Estimated by a model fitted to DFT

According to ML-hybrid DFT (HSE06), the (Zn_Sc–Zr_Sc) defect complex in C-type scandium(III) oxide has a binding energy Eb (neutral pair from neutral constituents, positive if bound) of 4.63 eV.
At the ML-estimated hybrid DFT (HSE06) level, Sr on Hf's site next to a vacancy of Hf in HfZrO4 in Pc (an ordered alloy) shows a binding energy Eb (Sr_Hf (q = -2) + V_Hf (q = -2) -> (Sr_Hf-V_Hf) (q = -4), positive if bound) of 0.46 eV.
At the ML-predicted hybrid DFT (HSE06) level, the (Al_Mg–As_O) defect complex in rock-salt magnesium monoxide (remark: shallow levels aren't counted) shows an E(+/0) - E_VBM of 2.48 eV.
At the ML-estimated hybrid DFT (HSE06) level, the (Al_Hf–V_Hf) defect complex in monoclinic hafnium dioxide in P2₁/c shows a binding energy Eb (neutral pair from neutral constituents, positive if bound) of 1.17 eV.
At the ML-predicted DFT (r2SCAN) level, Pt migration by the interstitial mechanism in SnO2 in P42/mnm (rutile, charge 0) shows a migration barrier of 0.83 eV.
According to estimated hybrid DFT (HSE06), the (N_Si–Feᵢ) defect complex in 4H-carborundum in P6₃mc has a binding energy Eb (N_Si (q = 0) + Feᵢ (q = +1) -> (N_Si-Feᵢ) (q = +1), positive if bound) of 1.61 eV.
At the surrogate hybrid DFT (HSE06) level, the (Mo_Ga–Kᵢ) defect complex in beta-gallia shows a binding energy Eb (Mo_Ga (q = +2) + Kᵢ (q = +1) -> (Mo_Ga-Kᵢ) (q = +3), positive if bound) of -0.69 eV.
At the ML-DFT (r2SCAN) level, vacancy-mediated S diffusion on the O sublattice in Y₃Al₅O₁₂ (yttrium aluminium garnet) in Ia3̄d (garnet, net charge 0) shows a migration barrier of 3.82 eV.